Machine-learning estimates, not calculations

cubic SrO(100) with an orthorhombic HfSi(210) overlayer by estimated r2SCAN+rVV10 (remark: this method failed a lab check: work of separation) → interfacial work of separation 1.14 J m⁻²
tetragonal NiSi₃P₄(100) with a tetragonal YB₄(001) overlayer by estimated r2SCAN+rVV10 (remark: this method failed a lab check: work of separation) → interfacial work of separation 2.62 J m⁻²
tetragonal TiAlN₂(001) [rock salt (100)] with a cubic La(100) overlayer by estimated r2SCAN+rVV10 → interfacial work of separation 1.82 J m⁻²
cubic AuZn(110) with an orthorhombic BaPd(010) overlayer by estimated r2SCAN+rVV10 → interfacial work of separation 1.48 J m⁻²
Pm-3m TmMg(110) on Fm-3m TaC(100) by estimated r2SCAN+rVV10 → interfacial work of separation 2.73 J m⁻²
pyrite-type PdSb₂(100) with a cubic NbO(100) overlayer by estimated r2SCAN+rVV10 → interfacial work of separation 2.12 J m⁻²
cubic Ir(111) with a hexagonal TiB₂(0001) overlayer by estimated r2SCAN+rVV10 → interfacial work of separation 6.64 J m⁻²
P21/c Co2Al9(101) on Cmcm DyCl3(001) by estimated r2SCAN+rVV10 (remark: this method failed a lab check: work of separation) → interfacial work of separation 0.62 J m⁻²
Pnma Fe3C(110) on C2/m MgV2O6(001) by estimated r2SCAN+rVV10 (remark: this method failed a lab check: work of separation) → interfacial work of separation 1.61 J m⁻²
Pm-3n Nb3Te(111) on P63/mmc MoS2(0001) by estimated r2SCAN+rVV10 (remark: this method failed a lab check: work of separation) → interfacial work of separation 1.32 J m⁻²
orthorhombic V₃B₄(001) with a hexagonal NbN(101̄2) overlayer by estimated r2SCAN+rVV10 → interfacial work of separation 5.36 J m⁻²
orthorhombic YF₃(101) with a tetragonal AgTcO₄(112) overlayer by estimated r2SCAN+rVV10 → interfacial work of separation 0.68 J m⁻²
δ-ZnCl₂(010) with an anti-Ruddlesden-Popper Ca₄P₂O(001) overlayer by estimated r2SCAN+rVV10 → interfacial work of separation 1.08 J m⁻²
R32 Ni3S2(10-11) on Pbcn FeAl3Si2(001) by estimated r2SCAN+rVV10 → interfacial work of separation 2.12 J m⁻²
Ir(001) on a ZrN(110) substrate by estimated r2SCAN+rVV10 (remark: this method has passed no lab check, and failed one on pairs that react) → interfacial work of separation 4.78 J m⁻²
P63/mmc Pt2B(0001) on F-43m BN(110) by estimated r2SCAN+rVV10 (remark: this method failed a lab check: work of separation) → interfacial work of separation 1.37 J m⁻²
orthorhombic CaZrO₃(001) with a hexagonal Hf₅Al₃N(101̄0) overlayer by estimated r2SCAN+rVV10 (remark: this method failed a lab check: work of separation) → interfacial work of separation 1.82 J m⁻²
Fm-3m TiN(100) on Im-3m Fe(110) by estimated r2SCAN+rVV10 → interfacial work of separation 2.66 J m⁻²
PuBr3-type DyCl₃(010) with an orthorhombic W₂C(101) overlayer by estimated r2SCAN+rVV10 (remark: this method failed a lab check: work of separation) → interfacial work of separation 1.08 J m⁻²
tetragonal BiOI(001) with a rhombohedral KNdTe₂(0001) overlayer by estimated r2SCAN+rVV10 → interfacial work of separation 0.29 J m⁻²
cubic GeTe(100) with an orthorhombic AuSn₄(010) overlayer by estimated r2SCAN+rVV10 (remark: this method failed a lab check: work of separation) → interfacial work of separation 0.56 J m⁻²
rhombohedral Cs₂O(101̄4) with a cubic LaMg(100) overlayer by estimated r2SCAN+rVV10 (remark: this method failed a lab check: work of separation) → interfacial work of separation 1.39 J m⁻²
MAX-phase Ti₂GaN(0001) with an AlB2-type YSi₂(112̄0) overlayer by estimated r2SCAN+rVV10 → interfacial work of separation 3.28 J m⁻²
sillenite Bi₁₂GeO₂₀(100) with a tetragonal AgYTe₂(001) overlayer by estimated r2SCAN+rVV10 → interfacial work of separation 0.61 J m⁻²
P63/mmc Hf(10-10) on R-3m RbErS2(10-11) by estimated r2SCAN+rVV10 (remark: this method failed a lab check: work of separation) → interfacial work of separation 1.56 J m⁻²
P6/mmm LaCu2(10-11) on P6222 TaGe2(10-11) by estimated r2SCAN+rVV10 → interfacial work of separation 2.42 J m⁻²
Pbcn Mo2C(010) on P63mc GaN(10-10) by estimated r2SCAN+rVV10 (remark: this method failed a lab check: work of separation) → interfacial work of separation 3.18 J m⁻²
Ag(001) on B-ended YB2(0001) (aluminium diboride structure) by estimated r2SCAN+rVV10 (remark: this method has passed no lab check, and failed one on pairs that react) → interfacial work of separation 3.07 J m⁻²
cubic ScPdSb(110) with a hexagonal Ti₂InN(101̄0) overlayer by estimated r2SCAN+rVV10 (remark: this method failed a lab check: work of separation) → interfacial work of separation 1.36 J m⁻²
orthorhombic Ca₃SiO(110) with a hexagonal YB₂(112̄0) overlayer by estimated r2SCAN+rVV10 (remark: this method failed a lab check: work of separation) → interfacial work of separation 1.48 J m⁻²
P63/mmc Lu(0001) on P-3m1 SnS2(0001) by estimated r2SCAN+rVV10 (remark: this method failed a lab check: work of separation) → interfacial work of separation 4.45 J m⁻²
SiO₂(001) (I4̄2d) with a rhombohedral PdCoO₂(011̄5) overlayer by estimated r2SCAN+rVV10 (remark: this method failed a lab check: work of separation) → interfacial work of separation 1.9 J m⁻²